Surrogate-model predictions

Task: estimate the ML-predicted r2SCAN result for Ta hopping between interstitial positions in ordered crystalline ZnGaInO4 (net charge +4).
Answer: migration barrier 1.45 eV